# Learned estimates of DFT results (not first-principles results)

InP/In0.5625Al0.4375As0.75P0.25 heterojunction, coherently strained to (110)-oriented GaAs0.5P0.5; ML-HSE06 + SOC (remark: this method failed a lab check); electron barrier from the first layer into the second: 0.2 eV
a-Si0.95Ca0.05O1.37N0.386; ML-r²SCAN (remark: a learned potential made the glass); static dielectric constant: 5.2
a-Ti0.57Si0.33Al0.1O1.671N0.186; ML-r²SCAN (remark: a learned potential made the glass); predicted gap with tail states: 2.4 eV
Y(0001) bonded to anatase-type TiO2(101); ML-r2SCAN+rVV10 with HSE06 band edges; electron barrier: 0.1 eV
Ta6SiN3 in P21/m; ML-r2SCAN, quasi-harmonic to first order; mean linear thermal expansion at 300 K by r2SCAN: 6 10⁻⁶/K
BaRuO4 in #88; ML-r²SCAN; mean electron effective mass: 6 electron masses
Mg2Pt4As in #123; ML-r2SCAN, from the Fermi surface; mean plasma frequency: 4.6 eV
amorphous 55.9SiO2-36.6TiO2-7.5Li2O (mol%); ML-r²SCAN (remark: a learned potential made the glass); static dielectric constant: 8